A fitted model's guesses for materials that may not exist (not simulated directly).

* K2Na2Sc2TlInO8 (No. 2), (21-1) slab: ML-r2SCAN surface energy 0.66 J/m²
* LiTiRh6 (No. 123), (100) slab: ML-r2SCAN surface energy 2.19 J/m²
* Ag8Al7RhF32 (No. 2), (100) slab: ML-r2SCAN surface energy 0.49 J/m²
* Fe2Ni5Au (No. 69), (012) slab: ML-r2SCAN surface energy 1.99 J/m²
* In4GeS3 (I4/mmm), (103) surface: ML-r2SCAN surface energy 0.36 J/m²
* Ce3AgGeS7 (P63), (11-20) surface: ML-r2SCAN+rVV10 surface energy 0.91 J/m²
* LaAlSb (F-43m), (110) surface: ML-r2SCAN+rVV10 surface energy 0.64 J/m²
* AcCoTcO6 (No. 149), (0001) slab: ML-r2SCAN surface energy 0.97 J/m²
* AuTi4N3 (No. 194), (11-20) slab: ML-r2SCAN+rVV10 surface energy 2.32 J/m²
* CaVPO6 (P-31m), (10-11) surface: ML-r2SCAN+rVV10 surface energy 0.80 J/m²
* YMoN2 (P-1), (010) surface: ML-r2SCAN surface energy 1.38 J/m²
* LaPt3Ge (No. 63), (041) slab: ML-r2SCAN surface energy 1.16 J/m²